ML estimates for possibly hypothetical materials

Calculations on YScO3/LaAl0.5Sc0.5O3 on Ba0.5Ca0.5TiO3(001) with an ML model of a dielectric-dependent hybrid + SOC (remark: this method failed a lab check) yield a valence band discontinuity ΔE<sub>v</sub> (positive if higher in YScO<sub>3</sub>) of 0.03 eV. With ML-DFT (r2SCAN), we obtain for Ca3P2 (Ia-3) (temperature: 300) a r2SCAN-BTE orientationally averaged lattice thermal conductivity at 300 K in the isotopically pure limit of 4.9 W/mK. Calculations on BaTa<sub>6</sub>O<sub>16</sub> (Cm) with ML-DFT (r2SCAN) yield a low-frequency dielectric constant of 48.0. Calculations on the point defect In<sub>i</sub> in Al<sub>3</sub>Zn<sub>3</sub>In<sub>4</sub>Te<sub>3</sub>As<sub>7</sub> (P1) with ML-r²SCAN+rVV10 with HSE06 band edges (remark: further charges may be stable) yield a (+1/0) charge transition level above the VBM of 1.49 eV. Calculations on Ba<sub>2</sub>HoTaO<sub>6</sub> (P2<sub>1</sub>/c) with ML-DFT (r2SCAN) (remark: 4f levels left out) yield a predicted energy gap of 4.12 eV. With ML-r²SCAN+rVV10, we obtain for a-Al-Ta-O (cation ratio Al:Ta = 88:12) (remark: a learned potential made the glass) a density (d) of 4.10 g/cm^3. With ML-r²SCAN with HSE06 band edges, we obtain for the point defect Pm<sub>Cu</sub> in CuInO<sub>2</sub> (P6<sub>3</sub>/mmc) (remark: further charges may be stable; 4f levels left out) an acceptor ionization energy (0/-1) of 1.97 eV. Calculations on Pt on In's site in AgInTeS (Cc) with ML-DD-RSH-CAM (remark: further charges may be stable) yield an acceptor ionization energy (0/-1) of 0.85 eV. Calculations on KAuF4 (I4/mcm) with ML-DFT (r2SCAN) yield a hole eff. mass of 6.8 m₀. Calculations on the Sc<sub>3</sub>Zr/amorphous SiO<sub>2</sub> interface with ML-DFT (r2SCAN) (remark: a learned potential made the glass) yield a work of adhesion W<sub>ad</sub> for rigid separation of 3.89 J/m^2. With ML-HSE06 + SOC, we obtain for InAs/Cd0.125Mg0.875Se on GaSb(001) (remark: this method failed a lab check) a valence band discontinuity ΔE<sub>v</sub> (positive if higher in InAs) of 1.49 eV. Calculations on Ru/ZnS(001) with ML-DFT (r2SCAN) yield an interfacial energy of 1.89 J/m^2. Calculations on amorphous Sb23Ge19Se58 with ML-r²SCAN+rVV10 (remark: a learned potential made the glass) yield a formation energy relative to the pure elements of -0.17 eV per atom. Calculations on diffusion of interstitial zinc in Zn<sub>4</sub>Te<sub>3</sub>S (P-43m) (ion charge: 2, path: the easiest) with ML-HSE06 on a learned potential's paths yield a migration energy of 0.50 eV. Calculations on CaZr14ScTiCu (P3m1) with ML-DFT (r2SCAN) yield a free-carrier plasma frequency of 2.13 eV. Calculations on Fe<sub>3</sub>(TeO<sub>3</sub>)<sub>2</sub>Br<sub>2</sub> (C2/m) with ML-hybrid DFT (HSE06) yield a predicted energy gap of 3.02 eV. Calculations on SiC(100) [F-43m] on CaCN<sub>2</sub>(01-12) with ML-r²SCAN+rVV10 (remark: this method failed a lab check) yield an ideal work of separation of 1.61 J/m^2. Calculations on Cu<sub>2</sub>ZnNiO<sub>5</sub> (Cmmm) with ML-r²SCAN+U yield a predicted energy gap of 0.00 eV. Calculations on the largely disordered CaMo/amorphous ZrO<sub>2</sub> interface, interfacial oxygen 4.5 nm⁻² with ML-DFT (r2SCAN) (remark: a learned potential made the glass; this method failed a lab check) yield an effective work function of 3.49 eV. With ML-r²SCAN+rVV10 on a learned potential's paths, we obtain for vacancy-mediated vanadium self-diffusion in Sr<sub>2</sub>PaVS<sub>6</sub> (P2<sub>1</sub>/c) (ion charge: 1, path: the easiest) a migration energy of 1.46 eV. Calculations on a-La-Si-Ba-Zr-O (cation ratio La:Si:Ba:Zr = 44:22:18:16) with ML-r²SCAN+rVV10 (remark: a learned potential made the glass) yield a density (d) of 5.29 g/cm^3. Calculations on TaNi2 on SiGe(110) with ML-r²SCAN with HSE06 band edges (remark: this method failed a lab check) yield a Schottky barrier height for electrons of 0.65 eV. Calculations on La<sub>4</sub>Ce<sub>4</sub>Ga<sub>4</sub>SO (I4/mmm) with ML-r²SCAN+rVV10 yield a shear elastic modulus of 32.9 GPa. Calculations on NaNbS<sub>2</sub> (P6<sub>3</sub>/mmc) with ML-DFT (r2SCAN) yield an ion-clamped dielectric constant of 10.9. With ML-r²SCAN+rVV10, we obtain for amorphous Ge oxynitride with 47% N (remark: a learned potential made the glass) an elastic modulus (E) of 95 GPa. Calculations on rhombohedral InSe(0001) on InSe(0001) [P-6m2] with ML-r²SCAN+rVV10 (remark: this method failed a lab check) yield an ideal work of separation of 0.21 J/m^2. With ML-r²SCAN+rVV10, we obtain for Ba<sub>3</sub>GdInSe<sub>6</sub>(11-20) (R-3c) a surface energy σ of 0.64 J/m^2. Calculations on Y3RhO6 (R-3) with ML-DFT (r2SCAN) yield a compression modulus of 160 GPa. With ML-r²SCAN with HSE06 band edges, we obtain for Pt<sub>3</sub>Si/β-Ga<sub>2</sub>O<sub>3</sub>(001) (remark: this method failed a lab check) a Schottky barrier height for electrons of 0.82 eV. With an ML model of a dielectric-dependent hybrid + SOC, we obtain for the interface of Sr<sub>0.5</sub>Pb<sub>0.5</sub>TiO<sub>3</sub> with NaSbO<sub>3</sub>, coherently strained to (001)-oriented BaZr<sub>0.5</sub>Ti<sub>0.5</sub>O<sub>3</sub> (remark: this method failed a lab check) a conduction band discontinuity ΔE<sub>c</sub> (positive if higher in NaSbO<sub>3</sub>) of -1.52 eV. Calculations on the point defect V<sub>Mg</sub>[0] in Mg<sub>2</sub>SnSe<sub>2</sub>O (Cmc2<sub>1</sub>) (Mg-rich) with ML-r²SCAN+rVV10 yield an E<sub>form</sub> of 4.76 eV. Calculations on the point defect N<sub>Si</sub> in Be<sub>2</sub>GeSiAs<sub>4</sub> (I-4) (in the growth that favours it most) with ML-r²SCAN with HSE06 band edges (remark: further charges may be stable) yield a defect formation energy E^f for a mid-gap Fermi level of 3.89 eV.